Formula, Symmetry, Functional, Static relative permittivity
As2 Ca2 Mn3 O13, "P-1, No. 2", ML-r2SCAN+U and HSE06, 13
SrNi2Ti2O7, Fmm2, ML-r2SCAN+U and HSE06, 28
Cs6Rb6Be3Hg2As14, P-1, ML-r2SCAN and r2SCAN+rVV10, 9
CrHfNb2O8 (chromium hafnium niobium oxide), "C2/c, No. 15", ML-HSE06, 24